Properties predicted by machine learning for materials that may not exist (not simulated directly).

Calculations on Nb7N in R-3m with ML-r²SCAN yield a shear modulus of 50 GPa.
Calculations on Ba10N5AtBr4 in R-3m with ML-r2SCAN+rVV10 yield a shear modulus of 20.4 GPa.
Calculations on Re3Se4Br in P21/c with ML-r²SCAN yield a shear modulus of 14.2 GPa.
Calculations on Ra2ZnAs2 in Ibam with ML-r2SCAN+rVV10 yield a shear modulus of 19.6 GPa.
With ML-r²SCAN, we obtain for Ba2Ir2BiSn3 in Pm a shear modulus of 26.6 GPa.
Calculations on Lu4Zr9SbTe8S3 in R-3m with ML-r²SCAN yield a shear modulus of 48.6 GPa.
Calculations on RbTmCr2O8 in Pnma with ML-r2SCAN+U yield a shear modulus of 20.3 GPa.
With ML-r²SCAN, we obtain for Ca8Rh3RuO16 in I-4 a shear modulus of 62 GPa.